Machine-learning estimates, not calculations

GaP, F–Ta defect pair (F_P–Ta_Ga) by ML-DFT-HSE06 (remark: shallow levels aren't counted) -> (0/−) charge transition level above the VBM 1.9 eV
2H-MoS₂ (P6₃/mmc), Ga–O defect pair (Ga_Mo–O_S) by estimated DFT-HSE06 (remark: shallow levels aren't counted) -> (2−/3−) charge transition level above the VBM 1.11 eV
TiO2 (I41/amd), Sb migration by the interstitial mechanism, anatase, charge -1 by ML-DFT-HSE06 -> migration barrier 1.02 eV
zinc-blende GaSb (F-43m), F on Sb's site next to O on Sb's site by ML-predicted DFT-HSE06 -> association energy (F_Sb⁰ + O_Sb⁻ → (F_Sb–O_Sb)⁻, energy released on pairing) 0.8 eV
ZnTe, Mo diffusing interstitially, q = +2 by surrogate DFT-HSE06 -> migration barrier 1.1 eV
zinc-blende SiGe (F-43m), B on Ge's site next to S on Ge's site, an ordered alloy by ML-DFT-HSE06 -> association energy (neutral defects, energy released on pairing) 1.08 eV
monoclinic Ga₂O₃, C–Nb defect pair (C_O–Nb_Ga) by ML-predicted DFT-HSE06 (remark: shallow levels aren't counted) -> (6+/2+) charge transition level above the VBM 1.66 eV
o-HfO₂ (Pca2₁), Ni–O defect pair (Ni_Hf–Oᵢ) by ML-predicted DFT-HSE06 (remark: shallow levels aren't counted) -> (4−/5−) charge transition level above the VBM 5.26 eV
4H-SiC (P63mc), Al on Si's site next to interstitial Cl by ML-DFT-HSE06 (remark: shallow levels aren't counted) -> (0/2−) charge transition level above the VBM 2.89 eV
θ-Al2O3 (C2/m), Ag on Al's site next to Zn on Al's site by ML-predicted DFT-HSE06 (remark: shallow levels aren't counted) -> (0/−) charge transition level above the VBM 1.06 eV
diamond-cubic Ge (Fd-3m), vanadium (V, which isn't a vacancy) on Ge's site next to interstitial Cu by ML-predicted DFT-HSE06 (remark: shallow levels aren't counted) -> (2+/0) charge transition level below the CBM 0.7 eV
rutile SnO₂ (P4₂/mnm), S–vacancy defect pair (S_O–Va_O) by estimated DFT-HSE06 -> association energy (S_O⁴⁺ + Va_O²⁺ → (S_O–Va_O)⁶⁺, energy released on pairing) -1.69 eV
rhombohedral LiTaO₃, Sn diffusing interstitially, q = 0 by ML-DFT-HSE06 -> migration barrier 0.94 eV
tetragonal SnO, Zr diffusing interstitially, q = +2 by ML-DFT-r2SCAN -> migration barrier 1.08 eV
fluorite-type CaF₂, Bi diffusing interstitially, q = +3 by estimated DFT-r2SCAN -> migration barrier 2.19 eV
ZnO, Ag–C defect pair (Ag_Zn–C_O) by ML-DFT-HSE06 (remark: shallow levels aren't counted) -> (+/0) charge transition level above the VBM 1.63 eV